Estimates, from a fitted model

# ML-estimated average atomic volume [Å³]; ML-estimated thermal conductivity λ [W m⁻¹ K⁻¹]
K2Ti3Ge3: 23, 3.98
Ag₂H₆PdC₄N₄O₃ [P-1, No. 2]: 12.1, 1.32
SiTa10C5: 13.4, 19.5
Cl₂O₇Sb₂Sc₂: 15.9, 4.61
SrAl2In2O7: 13.4, 3.52
NiO₉P₂Sr₂: 13.1, 2.35
Eu₅Ga₂Ge₆: 25, 2.10
Cs₂CuGeS₄: 30, 0.78
K14La3Tl2O14 [Immm]: 20, 1.18
Al₃CaPt: 18.8, 28.6
SmGdS3 [C2/m]: 23, 1.31
KZr₀.₉Ta₀.₁CuS₃: 21, 1.12
TlH₂C₆S₄Br₄O₂: 20, 1.07
Co2Ge2Pd: 13.3, 19.0
Sn2CoH4C4As2O6: 14.7, 2.03
Sr2Al2Sn2O9: 13.0, 3.29
Ba₈Fe₃N₉: 21, 1.50
BeKP₃Se₉: 27, 1.04
Al₂O₁₈Si₆Zn₃ [P6/mcc, No. 192]: 12.3, 5.2
BaHgP4O12: 13.7, 1.46
Bi₂CuPr: 25, 18.8
Ca₄N₆Sn₂Sr [Fddd, No. 70]: 16.0, 3.28
N₃O₆Tb: 13.0, 1.86
BaO₂Sm [R-3m, No. 166]: 18.1, 16.2
H₄C₄SPClO [P2₁/c, No. 14]: 13.4, 2.02
Br₂K₂N₂O₄Pd: 20, 1.21
Nd2SiAl2O8: 12.0, 2.32
Ce₄Yb₃: 39, 3.59
Cu₂P₄Sr₃Zn₂: 21, 3.12
P2PrS7Tl2: 25, 0.61
Bi4Ge1.7Si1.3O12: 14.4, 1.85
CsP₃H₄C₆O₃: 15.0, 2.05